A fitted model's guesses for known or invented materials.

We ran ML-r2SCAN on amorphous Te-Ge-In (34 at.% Ge and 24 at.% In, balance Te) (remark: a learned potential made the glass) and found that its εs is 28.7. When amorphous S82Sn18 oxide is calculated with ML-r2SCAN (remark: a learned potential made the glass), the εs is 7.09.